ML estimates for real and hypothetical materials (not calculations).

β-(In0.125Ga0.875)2O3/β-Al1.25In0.25Ga0.5O3 heterojunction on a (010) β-Al0.75In0.25GaO3 substrate | an ML model of a dielectric-dependent hybrid + spin-orbit coupling (remark: this method failed a lab check) | VBO (first layer relative to the second layer): 0.11 eV
La2AuZn5 [Cmcm] | ML-r²SCAN | enthalpy of formation: -0.46 eV per atom
Al(111) (Fm-3m)/BaPd(010) (Cmcm) junction | ML-r2SCAN+rVV10 (remark: this method failed a lab check) | separation work: 1.28 J m-2
PbSe2 [C2/m] | ML-r2SCAN+rVV10 | bulk modulus K: 30.2 GPa
Mg5SeO4 [I4/mmm] | ML-r²SCAN | effective mass of electrons: 0.34 m_0
β-Ca, single silicon impurity atom | ML-r²SCAN | solution enthalpy referenced to the pure solute element: -0.38 eV
film of HfNi2Si2 on GaN(0001) | ML-r²SCAN | energy per unit interface area: 0.29 J m-2
Ho6IrSe8 [Fm-3m] | ML-r²SCAN | enthalpy of formation: -1.91 eV per atom
SrZn2Ga3Ag2Pt [Cm] | ML-r²SCAN | predicted band gap: 0.00 eV
InAsP (P fraction 0.6875)/GaAsSb (Sb fraction 0.25) heterojunction on a (001) InP substrate | ML-HSE06 + spin-orbit coupling (remark: this method failed a lab check) | CBO (second layer relative to the first layer): 0.10 eV
SrPd2Pb2 [P4/nmm], Pd and Pb on each other's sites, charge: 0 | ML-r²SCAN | E_f (close antisite pair): 1.12 eV
Y2UO6 [Immm], C incorporated on the O sublattice (CO) | ML-DD-RSH-CAM (remark: further charges may be stable) | E(0/-) - E_VBM: 3.25 eV
ScCoPt5Ge [R-3m] | ML-r²SCAN | bulk modulus K: 202 GPa
non-crystalline SnO2-GeO2-ZnO-MgO (25 mol% ZnO, 24 mol% GeO2 and 20 mol% MgO, balance SnO2) | ML-r2SCAN+rVV10 (remark: a learned potential made the glass) | mass density ρ_m: 5.32 g/cc
Na6ThMn3N7 [P3] | ML-r²SCAN | bulk resistivity at room temperature: 92 μΩ cm
Ga2AlS4 [P63/mmc], F incorporated on the S sublattice (FS), at the allowed chemical potentials that minimize its formation energy | ML-r2SCAN with HSE06 band edges (remark: further charges may be stable) | defect formation energy E^f for a mid-gap Fermi level: 1.33 eV
AgMg2GaS4 [I-42m], at 300 K | ML-r²SCAN | phonon thermal conductivity of the isotopically pure crystal: 3.4 W m-1 K-1
La2MgCSb [P4/mmm], (001) surface plane | ML-r²SCAN | surface formation energy: 0.79 J m-2
Y2TiSnO6 [P-6m2] | ML-r2SCAN+rVV10 | predicted band gap: 1.35 eV
Pd2Sn [Pnma] | ML-r2SCAN, quasi-harmonic to first order | r²SCAN orientation-averaged coefficient of linear thermal expansion at 300 K: 15.1 10⁻⁶/K
amorphous SiO2/HfO2 stack with an oxide layer whose cations are 50% scandium and 50% indium | ML-r²SCAN (remark: a learned potential made the glass; this method failed a lab check; the HfO2 is largely crystalline) | shift in threshold voltage: -0.118 V
Cd2OS [Cm], native S interstitial (S_i) | ML-r2SCAN with HSE06 band edges (remark: further charges may be stable) | E(+/0) - E_VBM: 0.84 eV
ErAs on β-Ga2O3(-201) | ML-r²SCAN | energy per unit interface area: -2.36 J m-2
Y2GaSnGe [Pmmn] | ML-r²SCAN | enthalpy of formation: -0.75 eV per atom